Task: estimate the ML-r²SCAN and HSE06 result for SrMgF4 [P21/c].
Answer: static k value 8.9

Task: estimate the ML-r2SCAN result for Sr4Zn3F14 [P-62m].
Answer: static k value 11.8

Q: What does ML-r²SCANh give for Zn3CuNi2Sn3O12 [Cc]?
A: The static k value is 10.7.

Task: estimate the ML-HSEsol result for MgAuAlS₃ [No. 160].
Answer: static k value 8.2

Task: estimate the ML-r²SCAN and HSE06 result for PtRhF₆ [No. 2].
Answer: static k value 5.56

Q: What does ML-r2SCAN give for HfPo₇O₁₆ [No. 15]?
A: The static k value is 54.8.

Task: estimate the ML-r2SCAN result for MoY₂O₆ [No. 53].
Answer: static k value 19.2

Task: estimate the ML-r²SCAN and r²SCAN+rVV10 result for TeWS₂O₂ [No. 8].
Answer: static k value 16.1

Q: What does ML-r²SCANh give for ordered MgI₀.₅Cl₂.₅ [No. 5]?
A: The static k value is 5.76.

Q: What does ML-r2SCAN give for YAlN₂ [No. 26]?
A: The static k value is 13.2.

Q: What does ML-r²SCAN and r²SCAN+rVV10 give for CsNdSe₂ [No. 166]?
A: The static k value is 12.3.

Task: estimate the ML-r2SCAN result for MoAs2O7 [P21/c].
Answer: static k value 7.7

Q: What does ML-r²SCANh give for AlTaO₄ [No. 15]?
A: The static k value is 16.3.

Task: estimate the ML-r2SCAN result for LiBrO₃ [No. 198].
Answer: static k value 6.39

Task: estimate the ML-r²SCAN and r²SCAN+rVV10 result for Rb₂O [No. 164].
Answer: static k value 8.7

Task: estimate the ML-r2SCAN result for La₆Sc₂Al₅Rh₃O₂₄ [No. 225].
Answer: static k value 19.6

Task: estimate the ML-r²SCAN+U and HSE06 result for Mn4SnH2Si4B2O18 [P-1].
Answer: static k value 7.4

Task: estimate the ML-r²SCAN+U+rVV10 and HSE06 result for BaCo(SeO₃)₂ [No. 15].
Answer: static k value 8.2

Q: What does ML-r2SCAN give for Ga₂AgHSe₂O₁₀ [No. 11]?
A: The static k value is 8.9.

Q: What does ML-r²SCAN and r²SCAN+rVV10 give for ordered Sr₀.₇₅Ca₀.₂₅S [No. 1]?
A: The static k value is 11.1.

Q: What does ML-r2SCAN give for CsZn₂(BO₃)Br₂ [No. 4]?
A: The static k value is 5.50.

Q: What does ML-r2SCAN give for Li₆Mg₃Zn₃GaN₇ [No. 2]?
A: The static k value is 15.4.

Q: What does ML-r²SCAN0 give for KYZrO₄ [No. 26]?
A: The static k value is 15.2.

Q: What does ML-r2SCAN give for Sr₂Pr₂O₅ [No. 63]?
A: The static k value is 21.1.